The (110) surface of Mg3Tl6Sn3Te2S13 in I-42m was studied in ML-r2SCAN+rVV10, where its surface energy γ equals 0.38 J m⁻².

a-La–Hf–O–N (26 at.% La, 15.9 at.% Hf, 32.5 at.% O and 25.6 at.% N) was studied in ML-r2SCAN with HSE06's shift (remark: a learned potential made the glass; this method failed a lab check), where its estimated Eg (Tauc) equals 3.08 eV.

BeSeO3·H2O in P212121 was studied in ML-HSE06, where its electronic dielectric constant equals 2.69.

Within ML-r2SCAN+U, tin(II) tungstate in No. 12 (T = 300 K) is found to have a lattice thermal conductivity without isotope scattering of 2.63 W/(m K).

a-AlTeSe (atomic ratio Al:Te:Se = 14:29:57) was studied in ML-r2SCAN+rVV10 (remark: a learned potential made the glass), where its formation energy equals -0.20 eV/atom.

Within ML-r2SCAN+U, Mn2S4(PS4) in No. 19 is found to have a B0 of 21.7 GPa.

Within ML-r2SCAN, a dilute Mn dopant in wolfram is found to have a solution energy referenced to the solute's elemental chemical potential of 0.63 eV.

Within ML-r2SCAN, Al in Au at 600 K is found to have a segregation free energy at grain boundaries (ΔF_seg) of -0.29 eV.